Estimates for ideal, clean interfaces

With estimated r2SCAN+rVV10, we obtain for SnO2(100) on a SiC2N4(110) substrate an ideal work of separation of 0.42 J m-2.
With estimated r2SCAN+rVV10, we obtain for KHgF3(110) on a Li2Te(110) substrate an ideal work of separation of 1.6 J m-2.
Calculations on Pd(100) on an YGa2(10-11) substrate with estimated r2SCAN+rVV10 yield an ideal work of separation of 3.99 J m-2.
Calculations on PaIr3(111) on a SiO2(101) [P41212] substrate with estimated r2SCAN+rVV10 (remark: this method failed a lab check: work of separation) yield an ideal work of separation of 2.93 J m-2.
With estimated r2SCAN+rVV10, we obtain for WC(11-20) on a cubic CdSe(111)A substrate (remark: this method failed a lab check: work of separation) an ideal work of separation of 1.43 J m-2.
Calculations on the La(001)–ZrO2(111) (baddeleyite type) interface with estimated r2SCAN+rVV10 (remark: this method failed a lab check: a work of adhesion's change between two substrates) yield an ideal work of separation of 1.42 J m-2.
With estimated r2SCAN+rVV10, we obtain for Fm-3m CaF2(110) on Fm-3m Mg2Sn(110) an ideal work of separation of 0.77 J m-2.
With estimated r2SCAN+rVV10, we obtain for the Ca(001)–Ta-terminated TaN(10−12) (tungsten carbide type) interface (remark: this method has passed no lab check, and failed one on pairs that react) an ideal work of separation of 2.29 J m-2.